{"compound": "InP0.5625As0.4375/Al0.625In0.375P heterostructure on a (001) AlP substrate", "method": "ML-HSE06 with spin–orbit coupling", "remark": "this method failed a lab check", "hole barrier from the first layer into the second [eV]": 0.89}
{"compound": "GaN/In0.0625Ga0.9375N on Al0.1875Ga0.8125N(0001)", "method": "ML-HSE06 with spin–orbit coupling", "remark": "this method failed a lab check", "hole barrier from the first layer into the second [eV]": -0.08}
{"compound": "In0.25Ga0.75As/InAs0.4375P0.5625 on InP(001)", "method": "ML-HSE06 with spin–orbit coupling", "remark": "this method failed a lab check", "hole barrier from the first layer into the second [eV]": 0.25}
{"compound": "Al0.4375In0.5625As/InP heterostructure on a (001) GaAs substrate", "method": "ML-HSE06 with spin–orbit coupling", "remark": "this method failed a lab check", "hole barrier from the first layer into the second [eV]": 0.27}
{"compound": "GaP0.0625As0.9375/GaSb0.6875P0.3125 heterostructure on a (001) GaAs substrate", "method": "ML-HSE06 with spin–orbit coupling", "remark": "this method failed a lab check", "hole barrier from the first layer into the second [eV]": -0.78}
{"compound": "Ga0.0625In0.9375P/Ga0.4375In0.5625As heterostructure on a (001) GaAs substrate", "method": "ML-HSE06 with spin–orbit coupling", "remark": "this method failed a lab check", "hole barrier from the first layer into the second [eV]": -0.51}
{"compound": "Ge/Sn0.03125Si0.96875 heterostructure on a (001) Si substrate", "method": "ML-HSE06 with spin–orbit coupling", "remark": "this method failed a lab check", "hole barrier from the first layer into the second [eV]": 0.93}
{"compound": "Cd0.3125Hg0.6875Te/Cd0.625Mg0.375Se0.0625Te0.9375 heterostructure on a (001) CdTe substrate", "method": "ML-HSE06 with spin–orbit coupling", "remark": "this method failed a lab check", "hole barrier from the first layer into the second [eV]": 0.56}